Values estimated by a neural network for known or invented materials (not calculations)

With ML-r2SCAN+rVV10, we obtain for GaSbS$_4$ (P2/m) (temperature: 300 K) a 4ph percentage of the scattering rate of heat-carrying modes of 5.50.

With ML-HSE, we obtain for a hydrogen interstitial (H$_\text{i}$) in BaZnAsF (P4/nmm) (remark: further charges may be stable) a donor ionization energy (+/0) of 0.03 eV.

Calculations on Mg21Ti35MoC (P-3m1) with ML-r²SCAN yield a bulk modulus −V(∂P/∂V) of 78 GPa.

Calculations on CsLaGeS$_4$ (P2$_1$/m) with ML-r2SCAN+rVV10 yield a longitudinal wave speed c$_L$ of 3.16 km s⁻¹.

With ML-r²SCAN, we obtain for NiGa2 (P4/nmm) a smallest principal Drude plasma energy ħω_p of 6.37 eV.

Calculations on Fr$_2$MgF$_4$ (I4/mmm) with ML-r²SCAN yield a Fröhlich coupling constant α for holes of 12.7.

Calculations on Sc$_3$PdIr$_2$ (P4/mmm) with ML-r²SCAN yield an elastic stiffness C44 of 72.5 GPa.

With ML-r²SCAN, we obtain for Y$_7$Al$_3$Cu$_2$Te$_3$S$_3$ (Cmcm) a net magnetization of 0.000 Bohr magnetons per atom.

With ML-r²SCAN, we obtain for MgTiAuRh (F-43m) a calculated density of 9.9 g/cm³.

With ML-r²SCAN, we obtain for CaLaZr10 (Pmmm) a mean atomic volume of 25.7 Å³ per atom.

Calculations on ordered La$_2$Sb$_{0.25}$P$_{0.75}$Ca (R-3m) with ML-r2SCAN+rVV10 yield a reflectivity (450 nm) of 34.1 %.

Calculations on Ba$_2$ScAg$_5$S$_6$ (C2/m) (temperature: 300 K) with ML-r²SCAN yield a lattice thermal conductivity κ$_L$ for 100 nm grains of 0.59 W m-1 K-1.